Estimated by a model fitted to DFT

| Crystal | Theory | Remark | Work of separation [J/m²] |
|---|---|---|---|
| LaCuO3(01-12) grown on Ag2O3(010) | estimated r2SCAN+rVV10 | this method failed a lab check: work of separation | 2.47 |
| NbSi2(0001) grown on Ni(111) | estimated r2SCAN+rVV10 | - | 4.49 |
| Pnma ThS2(100) on P63/mmc SrAgP(10-10) | estimated r2SCAN+rVV10 | - | 1.23 |
| P63/mmc Zr(0001) on P63/mmc K3P(10-10) | estimated r2SCAN+rVV10 | this method failed a lab check: work of separation | 0.84 |
| Sc5Si3(10-10) grown on Ba2NF(10-14) | estimated r2SCAN+rVV10 | this method failed a lab check: work of separation | 1.45 |
| AlGaN2(010) [wurtzite (10-10)] grown on Ca2Si(001) | estimated r2SCAN+rVV10 | - | 1.64 |
| Im-3m K(100) on Pnma CaTiO3(010) | estimated r2SCAN+rVV10 | this method failed a lab check: work of separation | 1.15 |
| ThN(111) grown on AlAs(110) | estimated r2SCAN+rVV10 | this method failed a lab check: work of separation | 2.06 |
| P6/mmm CoSn(20-21) on Immm Na2PtO2(001) | estimated r2SCAN+rVV10 | this method failed a lab check: work of separation | 0.61 |
| Pnma FeB(110) on Fm-3m MnO(100) | estimated r2SCAN+rVV10 | this method failed a lab check: work of separation | 1.57 |
| Pm-3m Sc3InN(111) on Fm-3m Na2S(111) | estimated r2SCAN+rVV10 | this method failed a lab check: work of separation | 0.83 |
| In(101) on a V2C(110) (ζ-Fe2N structure) substrate | estimated r2SCAN+rVV10 | this method has passed no lab check, and failed one on pairs that react | 2.62 |
| IrO2(100) grown on BeSe(110) | estimated r2SCAN+rVV10 | this method failed a lab check: work of separation | 1.71 |
| K2Se(111) grown on Mg4Ta2O9(0001) | estimated r2SCAN+rVV10 | - | 1.36 |
| Cmcm VB(111) on P63/mmc BN(0001) | estimated r2SCAN+rVV10 | this method failed a lab check: work of separation | 0.34 |
| Ge(111) grown on InI(010) | estimated r2SCAN+rVV10 | - | 0.76 |
| Pd(111) on a Nb2C(0001) (anti-CdI2 structure) substrate | estimated r2SCAN+rVV10 | this method has passed no lab check, and failed one on pairs that react | 5.4 |
| SrMg2N2(0001) grown on 4H SiC(0001)A | estimated r2SCAN+rVV10 | - | 2.86 |
| MoN(11-20) grown on CdP2(110) | estimated r2SCAN+rVV10 | this method failed a lab check: work of separation | 1.96 |
| V(110) on NiSi(210) (MnP structure) | estimated r2SCAN+rVV10 | this method has passed no lab check, and failed one on pairs that react | 4.43 |
| P-421c Pd4S(100) on P63/mmc Zr(10-11) | estimated r2SCAN+rVV10 | - | 4.79 |
| LaPt2(110) grown on Y2O3(110) | estimated r2SCAN+rVV10 | this method failed a lab check: work of separation | 1.66 |
| Yb3Si5(10-11) grown on CdBr2(0001) | estimated r2SCAN+rVV10 | this method failed a lab check: work of separation | 0.54 |
| SiTe2(01-11) grown on HfIr3(100) | estimated r2SCAN+rVV10 | - | 4.09 |